TiN on a 4H-SiC(000-1) substrate by ML-r2SCAN with HSE06 band edges (remark: this method failed a lab check) => Ec − EF at the interface 0.93 eV
Y2Au on a Si(110) substrate by ML-r2SCAN with HSE06 band edges (remark: this method failed a lab check) => Ec − EF at the interface 0.36 eV
Sc3CoC4 on a Ge(111) substrate by ML-r2SCAN with HSE06 band edges (remark: this method failed a lab check) => Ec − EF at the interface 0.47 eV
PtGa2 on a GaN(0001) substrate by ML-r2SCAN with HSE06 band edges (remark: this method failed a lab check) => Ec − EF at the interface 1.09 eV
Sr5Ge3 on CdS(0001) by ML-r2SCAN with HSE06 band edges (remark: this method failed a lab check) => Ec − EF at the interface -0.31 eV
YS on a ZnSe(001) substrate by ML-r2SCAN with HSE06 band edges (remark: this method failed a lab check) => Ec − EF at the interface 0.80 eV
ZrC on a Si(001) substrate by ML-r2SCAN with HSE06 band edges (remark: this method failed a lab check) => Ec − EF at the interface 0.34 eV
PdSn4 on a SiGe(110) substrate by ML-r2SCAN with HSE06 band edges (remark: this method failed a lab check) => Ec − EF at the interface 0.84 eV
Pt3Zn on an AlN(000-1) substrate by ML-r2SCAN with HSE06 band edges (remark: this method failed a lab check) => Ec − EF at the interface 3.48 eV
PtSn4 on a ZnO(0001) substrate by ML-r2SCAN with HSE06 band edges (remark: this method failed a lab check) => Ec − EF at the interface -0.13 eV
YIn on a N-terminated diamond(111) substrate by ML-r2SCAN with HSE06 band edges (remark: this method failed a lab check) => Ec − EF at the interface 1.21 eV
Y2Au on a c-BN(001) substrate by ML-r2SCAN with HSE06 band edges (remark: this method failed a lab check) => Ec − EF at the interface 3.44 eV
RhSi on 4H-SiC(000-1) by ML-r2SCAN with HSE06 band edges (remark: this method failed a lab check) => Ec − EF at the interface 1.47 eV
Ti2Ga3 on an AlGaN2(0001) substrate by ML-r2SCAN with HSE06 band edges (remark: this method failed a lab check) => Ec − EF at the interface 1.22 eV
WGe2 on a ZnO(000-1) substrate by ML-r2SCAN with HSE06 band edges (remark: this method failed a lab check) => Ec − EF at the interface 0.11 eV
YSb on a Si(110) substrate by ML-r2SCAN with HSE06 band edges (remark: this method failed a lab check) => Ec − EF at the interface 0.55 eV
AuSn on a Ge(110) substrate by ML-r2SCAN with HSE06 band edges (remark: this method failed a lab check) => Ec − EF at the interface 0.68 eV
LuB2 on CdS(10-10) by ML-r2SCAN with HSE06 band edges (remark: this method failed a lab check) => Ec − EF at the interface 0.08 eV
ZrIr3 on a diamond(110) substrate by ML-r2SCAN with HSE06 band edges (remark: this method failed a lab check) => Ec − EF at the interface 4.29 eV
TaGe2 on a β-Ga2O3(001) substrate by ML-r2SCAN with HSE06 band edges (remark: this method failed a lab check) => Ec − EF at the interface 0.49 eV
ZrPd3 on a Ge(110) substrate by ML-r2SCAN with HSE06 band edges (remark: this method failed a lab check) => Ec − EF at the interface 0.53 eV
LuB2 on a Si(001) substrate by ML-r2SCAN with HSE06 band edges (remark: this method failed a lab check) => Ec − EF at the interface 0.30 eV
Ti3Ga on an AlGaN2(10-10) substrate by ML-r2SCAN with HSE06 band edges (remark: this method failed a lab check) => Ec − EF at the interface 1.41 eV
Zr2Pd on an AlGaN2(10-10) substrate by ML-r2SCAN with HSE06 band edges (remark: this method failed a lab check) => Ec − EF at the interface 1.48 eV